According to ML-HSE06+SOC, the junction between InP<sub>0.25</sub>As<sub>0.75</sub> and Al<sub>0.875</sub>In<sub>0.125</sub>As, (110) orientation, at the in-plane lattice constant of InP (remark: this method failed a lab check) has an electron barrier from the first layer into the second of 0.8 eV.